## SiC(110) (F4̄3m)/cubic Ge(110)
ML-r²SCAN+rVV10 results
remark: this method failed a lab check
W_sep: 2.57 J/m^2

## Fe₀.₇₉Ta₀.₀₈B₀.₁₃ glass
ML-r²SCAN results
remark: a learned potential made the glass; the modulus is about 15% above a fully relaxed glass's
Young's modulus: 160 GPa

## Sr₂Rh₃AgSn₄ [P4̄m2, tetragonal]
ML-r²SCAN results
enthalpy of formation: -0.56 eV/atom

## Sc₅Co₄H [I4/m, tetragonal]
ML-r²SCAN results
G-modulus: 56 GPa

## monoclinic Bi₂Se₃O₁₀(100)/chalcopyrite CuInTe₂(001) heterojunction
ML-r²SCAN+rVV10 with HSE06 band edges results
valence band discontinuity ΔE_v (positive if higher in Bi₂Se₃O₁₀): -3.43 eV

## Cu [Fd3̄m, cubic], dilute Y solute
ML-r²SCAN results
enthalpy of dissolution of the solute from its elemental form: 1.04 eV

## Hf₄AlN(011̄2) surface [P3̄m1, trigonal]
ML-r²SCAN results
work function φ: 3.84 eV

## Pr4NSe3Cl3 [P63mc]
ML-r²SCAN results
effective mass of electrons: 3.1 m_e